Estimated by a model fitted to DFT

| Compound | Symmetry | Case | Theory | Result |
|---|---|---|---|---|
| CuAu-type InGaAs2 | - | Be on Ga's site next to interstitial Co, an ordered alloy | ML-HSE06 | defect-pair binding energy for Be_Ga(-1) + Co_i(+2) → Be_Ga–Co_i(+1) 0.85 eV |
| zinc-blende GaAs | - | As on Ga's site next to Be on Ga's site | estimated HSE06 | E_B (neutral) 1.16 eV |
| monoclinic ZrO2 | P21/c | Ba on Zr's site next to Y on Zr's site | ML-predicted HSE06 | energy released by the reaction Ba_Zr(+2) + Y_Zr(0) → Ba_Zr–Y_Zr(+2) 0.42 eV |
| fluorite CeO2 | - | B on Ce's site next to interstitial Cu | surrogate HSE06 | fixed-charge binding energy for B_Ce(-1) + Cu_i(+2) → B_Ce–Cu_i(+1) 1.78 eV |
| wurtzite GaN | - | Ag occupying one Ga site with Zn occupying one Ga site as its nearest neighbour | surrogate HSE06 | binding energy of the complex formed via Ag_Ga(0) + Zn_Ga(-1) → Ag_Ga–Zn_Ga(-1) 0.23 eV |
| HfZrO4 | Pc | W substituting for Zr with Y substituting for Hf as its nearest neighbour, an ordered alloy | ML-HSE06 | binding energy (attraction positive) for W_Zr(-3) + Y_Hf(-1) → W_Zr–Y_Hf(-4) -0.25 eV |
| zinc-blende AlAs | F-43m | Sr on Al's site next to Te on As's site | surrogate HSE06 | binding energy when E_F lies at the conduction band's bottom 0.54 eV |
| 3C-SiC | F-43m | Be-on-C substitution directly beside the In-on-C substitution | ML-predicted HSE06 | complex binding energy, Be_C(-1) + In_C(-1) → Be_C–In_C(-2) 0.7 eV |
| rhombohedral perovskite LaAlO3 | - | nearest-neighbor pair of a Mo atom occupying a La site and Ca substituting for La | ML-estimated HSE06 | E_B (neutral) 3.38 eV |
| diamond cubic Si | - | nearest-neighbor pair of interstitial beryllium and a Sb_Si substitution | ML-estimated HSE06 | pair binding energy (Sb_Si(+1) + Be_i(0) → Sb_Si–Be_i(+1)) 0.37 eV |
| orthorhombic Si2N2O | - | Cl on N's site next to F on N's site | estimated HSE06 | neutral binding energy 1.14 eV |
| tetragonal SnO | - | nearest-neighbor pair of a nitrogen interstitial and an extra, interstitial iron atom | ML-estimated HSE06 | binding energy of the neutral pair 1.89 eV |